According to ML-DFT-r2SCAN, K in an hcp Co matrix (T = 500 K) has a ΔG_seg at grain boundaries of -1.8 eV.
At the ML-DFT-r2SCAN level, Li in the W matrix (T = 650 K) shows a ΔG_seg at grain boundaries of -0.8 eV.
According to ML-DFT-r2SCAN, Be in the Ni matrix (T = 800 K) has a ΔG_seg at grain boundaries of -0.4 eV.
At the ML-DFT-r2SCAN level, In in an hcp Co matrix (T = 500 K) shows a ΔG_seg at grain boundaries of -0.6 eV.